# Surrogate-model predictions for materials that may not exist

orthorhombic CaTi$_{5}$ (space group Immm); ML-DFT-r2SCAN; imaginary dielectric function ε$_{2}$ (interband only) at 1.5 eV: 30